Machine-learning estimates, not calculations

According to ML-predicted HSE06, a Mn–Al defect pair (Mn_i–Al_Ga) in β-gallium(III) oxide [C2/m, monoclinic] has a binding energy (positive if they attract) (Al_Ga(0) + Mn_i(0) → Al_Ga–Mn_i(0)) of -0.01 eV.